Estimated by a model fitted to DFT

Ca(111) on Nb-ended Nb2AlC(0001) (211 MAX structure) by surrogate r2SCAN+rVV10 (remark: this method has passed no lab check, and failed one on pairs that react) => work of separation (WoS) 2.31 J m⁻²
tetragonal titanium diantimonide (110) on a monoclinic molybdenum dioxide (010) substrate by surrogate r2SCAN+rVV10 => work of interfacial separation 2.62 J m⁻²